Estimates from a network trained on simulations for real and hypothetical materials (not first-principles results).

[ML-r2SCAN+rVV10 with HSE06 band edges] P-4m2 AlGaAs2(100) [zincblende (110)]/R-3m CuRhO2(10-14): VBM of AlGaAs2 relative to CuRhO2 = 0.57 eV
[ML-DFT-r2SCAN] Cs2TiS3 (space group C2/m): ε_inf = 3.97
[ML-DFT-r2SCAN] Ti3Al on amorphous Al2O3 with 4.5 O/nm² between them (remark: a learned potential made the glass): unrelaxed work of adhesion = 2.67 J/m²
[ML-DFT-r2SCAN] Pd2As on a CdTe(001) substrate: interfacial energy per unit area (γ_int) = 0.55 J/m²
[ML-DFT-r2SCAN] Ni59Pt25P16 glass (remark: a learned potential made the glass): formation energy per atom = -0.20 eV atom⁻¹
[an ML model of a dielectric-dependent hybrid+SOC] La0.5Y0.5ScO3/LaScO3 heterojunction, coherently strained to (001)-oriented Ba0.5Sr0.5Zr0.25Ti0.75O3 (remark: this method failed a lab check): CBM of LaScO3 relative to La0.5Y0.5ScO3 = -0.07 eV
[an ML model of the study of a defect (r2SCAN+rVV10, against HSE06's band edges)] monoclinic Bi3SbTe6 (space group P21/m, monoclinic), interstitial H atom (H_i) (remark: further charges may be stable): ΔH_f of the defect at E_F = E_VBM + E_g/2 in its most favorable growth limit = 1.28 eV
[ML-r2SCAN with HSE06 band edges] YPb2 on a 3C-SiC(110) substrate (remark: this method failed a lab check): electron Schottky barrier = 0.67 eV
[ML-DFT-r2SCAN] tetragonal Ge2Ti (space group I4/mmm, tetragonal), neutral Ti vacancy defect (Vac_Ti), at the Ti-rich extreme: E_f = 2.64 eV
[ML-DFT-r2SCAN] triclinic C6H8N2O6 (space group P-1, triclinic), neutral N vacancy defect (Vac_N), at the N-rich extreme: E_f = 2.31 eV
[ML-DFT-HSE06] monoclinic BaF8Sc2 (space group C2/m, monoclinic), (110) slab, from the bulk band edges: ionisation energy = 9.99 eV
[ML-r2SCAN+rVV10] Zr10Te90 glass (at.%) (remark: a learned potential made the glass): density ρ = 5.62 g/cm3
[ML-r2SCAN with HSE06 band edges] Ta3Au on a ZnO(10-10) substrate (remark: this method failed a lab check): electron Schottky barrier = -0.22 eV
[ML-r2SCAN+rVV10] monoclinic CuHgS2Se2 (space group C2/m, monoclinic): shear modulus G = 11.8 GPa
[ML-DFT-HSE06] Mg3PO4F3 (space group C2/c): estimated energy band gap = 7.52 eV
[ML-DFT-HSE06] orthorhombic FNa3O (space group Pnma, orthorhombic), (100) slab, from the bulk band edges: ionisation energy = 3.66 eV
[ML-DFT-r2SCAN] Ni5Ta4O15 (space group P-3m1), at 300 K: lattice thermal conductivity without isotope scattering = 6.2 W/m·K
[ML-DFT-r2SCAN] Sr2GeO3 (space group P1), (10-2) surface, from the bulk band edges: ionisation energy = 3.57 eV
[ML-HSE06+SOC] In0.625Al0.375As/In0.1875Al0.75Ga0.0625As0.625Sb0.375 on In0.4375Ga0.5625As(001) (remark: this method failed a lab check): CBM of In0.1875Al0.75Ga0.0625As0.625Sb0.375 relative to In0.625Al0.375As = 0.60 eV
[ML-r2SCAN+rVV10] Ru(11-20)/single-layer HfS2 junction: rigid work of separation = 2.78 J/m²
[ML-r2SCAN+rVV10] Cmc21 K2Te3(010)/P63mc AlN(11-20) interface (remark: this method failed a lab check): ideal work of separation (W_sep) = 0.55 J/m²
[ML-DFT-HSE06] KCa4AsI3N (space group P-1): estimated energy band gap = 2.60 eV
[ML-DFT-r2SCAN] orthorhombic AgHf4In (space group Cmmm, orthorhombic): compression modulus = 114 GPa
[ML-r2SCAN+rVV10] Rh(111)/Ta2B(101) interface (remark: this method failed a lab check): separation work = 5.51 J/m²